ML estimates for known or invented materials

When monoclinic BiAs3O9 (P21/m, no. 11) is calculated with ML-r2SCAN shifted to the HSE06 gap, the long-wavelength index of refraction is 1.92.
We ran ML-r2SCAN shifted to the HSE06 gap on monoclinic LaScGeO5 (C2/c, no. 15) and found that its long-wavelength index of refraction is 1.90.
We ran ML-r2SCAN+rVV10 shifted to the HSE06 gap on monoclinic Rb2KYBr6 (P21/c, no. 14) and found that its long-wavelength index of refraction is 1.69.
We ran ML-r2SCAN shifted to the HSE06 gap on trigonal CoPtNbO6 (P312, no. 149) and found that its long-wavelength index of refraction is 2.68.
We ran ML-r2SCAN+rVV10 shifted to the HSE06 gap on orthorhombic ordered BaMg1.5Zn0.5Sb2 (Cmmm, no. 65) and found that its long-wavelength index of refraction is 3.37.
We ran ML-r2SCAN shifted to the HSE06 gap with spin–orbit coupling on monoclinic BiMnI (P21/m, no. 11) and found that its long-wavelength index of refraction is 3.27.
When triclinic Ba7HoAl16O32 (P1, no. 1) is calculated with ML-r2SCAN shifted to the HSE06 gap with spin–orbit coupling, the long-wavelength index of refraction is 1.79.
When trigonal ordered Hf1.5Ti2.5TaF16 (P-3, no. 147) is calculated with ML-r2SCAN+U shifted to the HSE06 gap, the long-wavelength index of refraction is 1.63.